Estimates, from a fitted model

Columns: ML-estimated phononic thermal conductivity [W/(m K)]; ML-estimated coefficient of thermal conductivity [W/(cm K)]; ML-estimated shear modulus [GPa]; ML-estimated energy of formation [eV per atom]; ML-estimated average volume per atom [Å³]
ZnSiSb$_{2}$, 11.3 0.13 33.2 -0.06 27
RbEr$_{1.5}$Gd$_{0.5}$OS$_{7}$, 1.50 0.010 18.9 -1.5 23